{"formula": "BaHg4O4·3H2O", "sg": "No. 2", "xc": "ML-r2SCAN+rVV10", "average electron effective mass [m0]": 0.67}
{"formula": "Ba7In3N2", "sg": "Cmmm", "xc": "ML-r2SCAN", "ρ(300 K) [μΩ-cm]": 136}
{"formula": "Hf3ZrAl2Fe2N3", "sg": "No. 129", "case": "neutral N vacancy, N-rich", "xc": "ML-r2SCAN", "defect formation energy [eV]": 3.63}
{"formula": "ordered Al0.5In0.5GaTe3", "sg": "No. 174", "xc": "ML-r2SCAN and r2SCAN+rVV10", "ε_s": 11.6}
{"formula": "HgPdTeO6", "sg": "No. 102", "xc": "ML-r2SCAN", "E_f [eV per atom]": -0.67}
{"formula": "B2SO6", "sg": "No. 14", "xc": "ML-DD-r2SCANH with spin-orbit coupling", "estimated band gap [eV]": 11.07}
{"formula": "ordered Mg0.25Cd0.25Zn0.5BeSe2", "sg": "No. 1", "xc": "ML-HSE06 with spin-orbit coupling where it matters, averaged at 300 K, over all directions", "avg. m_h* at the HSE06 level [m0]": 0.75}
{"formula": "Sc2GeO5(100)", "sg": "No. 2", "xc": "ML-r2SCAN", "ionisation energy [eV]": 6.97}
{"formula": "Te2(SO3)2(SO4)", "sg": "No. 15", "case": "(311) surface", "xc": "ML-r2SCAN", "ionisation energy [eV]": 7.62}
{"formula": "MgCdZn2P8", "sg": "C2", "xc": "ML-r2SCAN+rVV10", "G-modulus [GPa]": 34.0}
{"formula": "Pnma Sb2S3(100) on P63mc InN(11-20), fit 2", "xc": "ML-r2SCAN+rVV10 with HSE06 band edges", "valence-band offset (film minus the substrate) [eV]": 0.53}
{"formula": "molybdenum uranium oxide (MoUO3)", "sg": "No. 62", "xc": "ML-r2SCAN+U and HSE06", "ε_s": 19.6}
{"formula": "ZrOs2/AlN(000-1) stack", "xc": "ML-r2SCAN", "interfacial energy γ [J/m^2]": 1.87}
{"formula": "C11H17Br2O3Zn", "sg": "P-1", "xc": "ML-r2SCAN+rVV10", "average electron effective mass [m0]": 8.3}
{"formula": "Zr7SiO16", "sg": "No. 216", "xc": "ML-r2SCAN", "ε_s": 23.5}
{"formula": "tetragonal AlInP2(112) [zincblende (110)]/orthorhombic Sc2Se3(001) junction, coincidence cell 2", "xc": "ML-r2SCAN+rVV10 with HSE06 band edges", "valence-band offset (film minus the substrate) [eV]": 0.02}